Surrogate-model predictions

At the ML-predicted r²SCAN level, I migration by the vacancy mechanism in SiC [F-43m] (3C, on C's site, paired with a vacancy of C, charge +1) shows a migration barrier of 5.78 eV.